Within ML-r2SCAN, Ti₃ZrO₂S₂ (R-3m) is found to have a lowest plasma frequency of 1.73 eV.
Within ML-r2SCAN, Ga₃Pd₄MgLa₂ (P-4m2) is found to have a lowest plasma frequency of 3.37 eV.
Within ML-r2SCAN, PdNi₁₅Ge₄ (P4/mmm) is found to have a lowest plasma frequency of 1.65 eV.
Within ML-r2SCAN, Fe4PdPt3 (Pmmm) is found to have a lowest plasma frequency of 5.73 eV.
Mg6In2Al (Immm) was studied in ML-r2SCAN, where its lowest plasma frequency equals 5.31 eV.
Within ML-r2SCAN, TiRhPb (I4/mmm) is found to have a lowest plasma frequency of 2.22 eV.
Within ML-r2SCAN, Sr₁₄V₂ZnH₄₂Rh₁₀ (Pmm2) is found to have a lowest plasma frequency of 0.54 eV.
V₂NbTe₆ (C2/m) was studied in ML-r2SCAN+rVV10, where its lowest plasma frequency equals 0.96 eV.
Bi₂Pd₉Zr (P31m) was studied in ML-r2SCAN, where its lowest plasma frequency equals 2.21 eV.
Sc2NiAl2 (P4/mbm) was studied in ML-r2SCAN, where its lowest plasma frequency equals 2.60 eV.
Within ML-r2SCAN, Pb₉Ru₃Co₈ (R-3m) is found to have a lowest plasma frequency of 2.17 eV.
Within ML-r2SCAN, Bi₆AsO₁₂ (R-3) is found to have a lowest plasma frequency of 1.08 eV.
Within ML-r2SCAN, Zn₂Ca₄Si (R-3m) is found to have a lowest plasma frequency of 2.33 eV.
Within ML-r2SCAN, Pd3Al8Ir3 (C2/m) is found to have a lowest plasma frequency of 3.19 eV.
Within ML-r2SCAN, Cu₂Y₂Se (P4/mbm) is found to have a lowest plasma frequency of 2.61 eV.
Within ML-r2SCAN, GaY₄N₂S (P-6m2) is found to have a lowest plasma frequency of 1.06 eV.